Rough figures, taken from calculations and perturbed at random

We ran approximate HSE06 on Al substituting for Hf adjacent to F substituting for O in polar orthorhombic hafnium oxide (Pca2_1) and found that its association energy (positive means attraction) for Al_Hf^- + F_O^+ ⇌ (Al_Hf-F_O)^0 is 0.56 eV. We ran approximate HSE06 on Mg substituting for Al adjacent to Sc substituting for Al in wurtzite aluminum nitride and found that its association energy (positive means attraction) for E_F at the VBM is -0.05 eV. We ran approximate HSE06 on C substituting for N adjacent to N on the O site in sinoite (disilicon dinitride oxide) and found that its association energy (positive means attraction) for C_N^- + N_O^- ⇌ (C_N-N_O)^2- is -0.81 eV. We ran approximate HSE06 on Si substituting for Ga adjacent to a Zn vacancy in IGZO (P2/m) (an ordered alloy) and found that its association energy (positive means attraction) for E_F at midgap is 0.87 eV. We ran approximate HSE06 on C substituting for O adjacent to Li in an interstitial position in α-quartz silica (P3_221) and found that its association energy (positive means attraction) for C_O^2- + Li_i^+ ⇌ (C_O-Li_i)^- is 3.22 eV. When Y on Hf's site next to interstitial H in HfZrO4 (Pc) (an ordered alloy) is calculated with approximate HSE06, the association energy (positive means attraction) for Y_Hf^- + H_i^- ⇌ (Y_Hf-H_i)^2- is 0.24 eV. When C substituting for N adjacent to a B vacancy in c-boron nitride is calculated with approximate HSE06 (remark: C_N–v_B can rearrange into a lower defect), the association energy (positive means attraction) for C_N^- + V_B^0 ⇌ (C_N-V_B)^- is 0.73 eV. When F substituting for O adjacent to Ge substituting for Y in cubic yttrium oxide (Ia-3) is calculated with approximate HSE06, the association energy (positive means attraction) for F_O^- + Ge_Y^- ⇌ (F_O-Ge_Y)^2- is 1.41 eV. We ran approximate HSE06 on Ti on Zr's site next to interstitial O in monoclinic ZrO2 (P21/c) and found that its association energy (positive means attraction) for Ti_Zr^0 + O_i^+ ⇌ (Ti_Zr-O_i)^+ is 0.6 eV. We ran approximate HSE06 on N substituting for C adjacent to a Si vacancy in 4H-silicon carbide (remark: N_C–v_Si can rearrange into a lower defect; v_Si can rearrange into a lower defect) and found that its association energy (positive means attraction) for E_F at the VBM is 0.26 eV. When As substituting for Te adjacent to H in an interstitial position in sphalerite-type cadmium telluride is calculated with approximate HSE06, the association energy (positive means attraction) for neutral pair from neutral constituents is 2.32 eV. We ran approximate HSE06 on Si substituting for Sc adjacent to an O vacancy in cubic scandium oxide and found that its association energy (positive means attraction) for Si_Sc^+ + V_O^+ ⇌ (Si_Sc-V_O)^2+ is 0.45 eV. When Sn substituting for Ga adjacent to Zn substituting for Ga in monoclinic gallium oxide is calculated with approximate HSE06, the association energy (positive means attraction) for neutral pair from neutral constituents is 3.37 eV. When Ta substituting for Mo adjacent to H in an interstitial position in 2H-molybdenum disulfide is calculated with approximate HSE06, the association energy (positive means attraction) for E_F at the CBM is -0.3 eV. When Sr on La's site next to Sr on La's site in rhombohedral LaAlO3 (R-3c) is calculated with approximate HSE06, the association energy (positive means attraction) for Sr_La^0 + Sr_La^0 ⇌ (Sr_La-Sr_La)^0 is 0.34 eV. When F on N's site next to interstitial H in wurtzite GaN (P63mc) is calculated with approximate HSE06, the association energy (positive means attraction) for F_N^2+ + H_i^+ ⇌ (F_N-H_i)^3+ is -0.46 eV. We ran approximate HSE06 on Sn on In's site next to interstitial O in bixbyite In2O3 (Ia-3) and found that its association energy (positive means attraction) for neutral pair from neutral constituents is 0.41 eV. We ran approximate HSE06 on a substitutional Sn impurity adjacent to Fe in an interstitial position in c-silicon and found that its association energy (positive means attraction) for neutral pair from neutral constituents is -0.56 eV. We ran approximate HSE06 on N substituting for O adjacent to Zn substituting for Cu in cuprite (cuprous oxide) and found that its association energy (positive means attraction) for N_O^- + Zn_Cu^+ ⇌ (N_O-Zn_Cu)^0 is 0.64 eV. We ran approximate HSE06 on Si on Al's site next to Ti on Al's site in alpha-Al2O3 (R-3c) (remark: some electrons of Si_Al(-3) may be the host's own) and found that its association energy (positive means attraction) for Si_Al^3- + Ti_Al^- ⇌ (Si_Al-Ti_Al)^4- is -0.49 eV. When F substituting for O adjacent to H in an interstitial position in hafnium silicate (I4_1/amd) is calculated with approximate HSE06, the association energy (positive means attraction) for E_F at midgap is -0.3 eV. We ran approximate HSE06 on N substituting for O adjacent to an O vacancy in wurtzite zinc oxide (P6_3mc) and found that its association energy (positive means attraction) for N_O^- + V_O^2+ ⇌ (N_O-V_O)^+ is 1.22 eV. We ran approximate HSE06 on Al substituting for Sn adjacent to an O vacancy in rutile tin dioxide (P4_2/mnm) and found that its association energy (positive means attraction) for Al_Sn^- + V_O^2+ ⇌ (Al_Sn-V_O)^+ is 1.3 eV. When N on P's site next to Zn on Ga's site in zinc-blende GaP (F-43m) is calculated with approximate HSE06, the association energy (positive means attraction) for neutral pair from neutral constituents is -0.45 eV.